Within ML-r2SCAN+rVV10, Si4As19P19H32O4 (P-1, no. 2) is found to have an effective mass of electrons of 2.11 m_e.

Within ML-DFT-r2SCAN, Pt3Sn on a CdZnTe2(110) substrate is found to have a γ_int of 0.67 J/m2.

A neutral missing O atom in BaPdO2 (P2/m, no. 10) (O-rich) was studied in ML-DFT-r2SCAN, where its energy of formation equals 2.94 eV.

The (11-2) face of Ac2Ti2SiO9 (C2/m, no. 12) was studied in ML-DFT-r2SCAN, where its ionisation energy equals 6.26 eV.